Predictions of a model fitted to DFT for known or invented materials (not first-principles results):

We ran ML-r²SCAN+rVV10 on HgAs₂O₆ [Pbca, orthorhombic] and found that its cohesive energy is 3.78 eV/atom.

When Li₄Sn₃Se₈ [R-3m, rhombohedral] is calculated with ML-DFT (r2SCAN), the cohesive energy is 3.23 eV/atom.

When MoAuGeSi₃ [R3m, rhombohedral] is calculated with ML-r²SCAN+rVV10, the cohesive energy is 4.73 eV/atom.

We ran ML-DFT (r2SCAN) on CaAlF₆ [Fm-3m, cubic] and found that its cohesive energy is 4.80 eV/atom.

When K₆MnS₄ [P6₃mc, hexagonal] is calculated with ML-r²SCAN+rVV10, the cohesive energy is 3.26 eV/atom.

We ran ML-DFT (r2SCAN) on SrCa₅Mg₆ [Cmmm, orthorhombic] and found that its cohesive energy is 1.91 eV/atom.

When Rb₂LiCdGe₂Se₆ [Cm, monoclinic] is calculated with ML-DFT (r2SCAN), the cohesive energy is 3.09 eV/atom.

We ran ML-DFT (r2SCAN) on Ba₃Pd₄Si₄ [Immm, orthorhombic] and found that its cohesive energy is 4.42 eV/atom.

When MnCoGaGe [P4mm, tetragonal] is calculated with ML-DFT (r2SCAN), the cohesive energy is 3.71 eV/atom.

We ran ML-DFT (r2SCAN) on CaCdSbH [P3m1] and found that its cohesive energy is 2.62 eV/atom.

When BaAu9Bi2 [R-3m] is calculated with ML-DFT (r2SCAN), the cohesive energy is 3.37 eV/atom.

We ran ML-DFT (r2SCAN) on Hf₂PdCu₃Al₂ [P3m1, trigonal] and found that its cohesive energy is 4.94 eV/atom.

When MnTiSe₄ [C2/m, monoclinic] is calculated with ML-r²SCAN+rVV10, the cohesive energy is 4.14 eV/atom.

When CsTi20HTe8 [Pmm2] is calculated with ML-r²SCAN+rVV10, the cohesive energy is 4.67 eV/atom.

We ran ML-DFT (r2SCAN) on CuMgAlO₃ [C222₁, orthorhombic] and found that its cohesive energy is 5.41 eV/atom.

We ran ML-r²SCAN+rVV10 on K3Ta4TlS16 [C2/c] and found that its cohesive energy is 4.67 eV/atom.